Estimates, from a fitted model

# ML-estimated a lattice parameter [nm]; ML-estimated hardness [GPa]; ML-estimated total thermal conductivity [W/(m K)]
P-3m1 Be2NaCs3H8: 0.645, 1.90, 1.51
R-3m LiNi0.225V0.025Al0.25Ba0.5O2: 0.678, 6.7, 1.98
P4/nmm CaSbS2F: 0.3896, 1.56, 1.70
I-42m Cu2ZnGe0.12Sn0.88Se4: 0.5681, 2.47, 3.16
I4/mmm Rh2.04Mn0.89Sb1.11: 0.4562, 4.69, 28.0
Fm-3m Ag2NaPF6: 0.813, 1.40, 0.55
R-3m Sm0.94Tb0.06: 0.5086, 0.66, 6.8
Fm-3m Rh0.3Co0.7: 0.3497, 1.67, 94